amorphous Se-Ag (34 at.% Ag, balance Se) by ML-DFT (r2SCAN) (remark: a learned potential made the glass) -> ε(0) 21.4
Mg3MnS4 (space group Immm) by ML-r2SCAN+rVV10 -> shear modulus G 55 GPa
amorphous SiO2–HfO2 dielectric stack incorporating an interlayer of bismuth oxide by ML-DFT (r2SCAN) (remark: a learned potential made the glass; this method failed a lab check; the HfO2 is largely crystalline) -> threshold voltage shift ΔVth -0.719 V
amorphous SiO2/HfO2 with an oxide layer of 75% Eu and 25% Te by ML-DFT (r2SCAN) (remark: a learned potential made the glass; this method failed a lab check; the HfO2 is largely crystalline) -> threshold voltage shift ΔVth -0.476 V
Sc2Sn3GeWSe8O6 (space group P-1) by ML-DFT (r2SCAN) -> ion-clamped dielectric constant 7.20
Ca4GeI4 (space group C2/m) by ML-r2SCAN+rVV10 -> predicted VBM–CBM gap 0.76 eV
RbKZn2P2 (space group P-3m1) by ML-r2SCAN+rVV10 -> effective mass of electrons 0.38 m₀
KAuO2 (space group Cmcm) by ML-DFT (r2SCAN) -> ε(0) 6.34
cubic Pt(100) on tetragonal Ba4As2O(001) by ML-r2SCAN+rVV10 with HSE06 band edges (remark: this method failed a lab check) -> Schottky barrier Φn 0.26 eV
YGa2 deposited on BeTe(001) by ML-r2SCAN with HSE06 band edges (remark: this method failed a lab check) -> Schottky barrier Φn 1.52 eV
Dy4GaPS9 (space group Aea2) by ML-DFT (r2SCAN) -> effective mass of electrons 1.61 m₀
DyAl3C3 (space group P6_3/mmc), at 300 K by ML-DFT (r2SCAN) -> lattice contribution to thermal conductivity in the isotopically pure limit 10.3 W/m-K
Cu(111) contact to monolayer WSi2N4 by ML-r2SCAN+rVV10 -> work of separation without relaxation 0.45 J/m^2
amorphous silicon lanthanum titanium oxide (Si0.52La0.43Ti0.05O1.785) by an ML model of a learned potential -> density 4.26 g/cm^3
amorphous Sn34In30Hf23Mg13 oxide by ML-r2SCAN+rVV10 (remark: a learned potential made the glass) -> density 7.07 g/cm^3
amorphous Se-Te-Bi (36 at.% Te and 20 at.% Bi, balance Se) by ML-r2SCAN+rVV10 (remark: a learned potential made the glass) -> modulus of elasticity in tension 19.9 GPa